monoclinic Ni3FeAl8Si10O36 (#5); ML-HSE06; estimated band gap 3.6 eV
trigonal SrMn2P2 (#164); ML-r2SCAN+rVV10; electron effective mass 0.8 m_e